Approximate values from a learned model for real and hypothetical materials (not first-principles results)

ML-r2SCAN+U predicts that Mo₂LuO₆ [P-1] (at 300 K) has a 90% thermal conductivity accumulation frequency of 192 cm⁻¹.
ML-r2SCAN+rVV10 gives NaKCsP [P-3m1] (at 300 K) a 90% thermal conductivity accumulation frequency of 110 cm⁻¹.
ML-r2SCAN+rVV10 gives TiLi₂Cl₆ [Fm-3m] (at 300 K) a 90% thermal conductivity accumulation frequency of 166 cm⁻¹.
ML-r2SCAN+rVV10 gives Ba₁₆Mg₈Co₇Sb₈Rh [P2/m] (at 300 K) a 90% thermal conductivity accumulation frequency of 81 cm⁻¹.
ML-r2SCAN+rVV10 predicts that NbCa₃Sb₃O₁₃ [I4₁/acd] (at 300 K) has a 90% thermal conductivity accumulation frequency of 212 cm⁻¹.
ML-r2SCAN+rVV10 predicts that MgCaBaP₂ [Cmc2₁] (at 300 K) has a 90% thermal conductivity accumulation frequency of 174 cm⁻¹.
ML-r2SCAN+rVV10 predicts that C₄H₉Cl₃Sn [P2₁/m] (at 300 K) has a 90% thermal conductivity accumulation frequency of 108 cm⁻¹.
ML-r2SCAN+U predicts that Pd₂Sr₂BaSi₄O₁₄ [C2] (at 300 K) has a 90% thermal conductivity accumulation frequency of 196 cm⁻¹.
ML-r²SCAN gives InAcO₃ [Pnma] (at 300 K) a 90% thermal conductivity accumulation frequency of 214 cm⁻¹.
ML-r²SCAN gives RbLuSe₂O₈ [R-3] (at 300 K) a 90% thermal conductivity accumulation frequency of 168 cm⁻¹.
ML-r²SCAN predicts that Bi₂CaSiO₆ [P1] (at 300 K) has a 90% thermal conductivity accumulation frequency of 264 cm⁻¹.
ML-r²SCAN gives BiCuSnO4 [Imma] (at 300 K) a 90% thermal conductivity accumulation frequency of 183 cm⁻¹.
ML-r2SCAN+rVV10 predicts that ZrSiSeS₃ [Cmc2₁] (at 300 K) has a 90% thermal conductivity accumulation frequency of 135 cm⁻¹.
ML-r²SCAN gives ZrLa₂K₂O₆ [Cmcm] (at 300 K) a 90% thermal conductivity accumulation frequency of 214 cm⁻¹.
ML-r2SCAN+rVV10 gives LiGdBaTe₃ [Cmcm] (at 300 K) a 90% thermal conductivity accumulation frequency of 91 cm⁻¹.
ML-r2SCAN+rVV10 gives MgSe [Pnma] (at 300 K) a 90% thermal conductivity accumulation frequency of 130 cm⁻¹.